Surrogate-model predictions

With surrogate HSE06, we obtain for W on Hf's site next to interstitial K in monoclinic HfO2 in P21/c (remark: shallow levels aren't counted) a triple donor level (+3/+2) above E_v of 2.62 eV. With surrogate HSE06, we obtain for substitutional B on the Ce site paired with Li in an interstitial position in ceria (CeO2) an E_bind (B_Ce^-2 + Li_i^+1 → (B_Ce-Li_i)^-1, positive if bound) of 1.23 eV. Calculations on substitutional In paired with vanadium in an interstitial position in diamond cubic Si with estimated HSE06 yield an E_bind (E_F at the CBM, positive if bound) of 0.53 eV. Calculations on O_i migration in diamond-cubic C in Fd-3m, no. 227 (neutral charge state) with ML-HSE06 yield a migration barrier of 3.54 eV. Calculations on substitutional As on the N site paired with substitutional Hf on the Al site in wurtzite AlN in P6_3mc, no. 186 with surrogate HSE06 (remark: shallow levels aren't counted) yield a triple donor level (+3/+2) above E_v of 0.28 eV. Calculations on substitutional In on the Ge site paired with Li in an interstitial position in hexagonal GeO2 with ML-estimated HSE06 yield an E_bind (In_Ge^-1 + Li_i^+1 → (In_Ge-Li_i)^0, positive if bound) of 1.01 eV. With ML-estimated HSE06, we obtain for substitutional O on the C site paired with substitutional Ru on the Si site in 4H-SiC in P6_3mc, no. 186 an E_bind (O_C^0 + Ru_Si^-1 → (O_C-Ru_Si)^-1, positive if bound) of 1.7 eV. With ML-predicted r²SCAN, we obtain for diffusion of the Cu_Be-Va_Be complex in wurtzite BeO in P6_3mc, no. 186 (2- charge state) a migration barrier of 1.92 eV.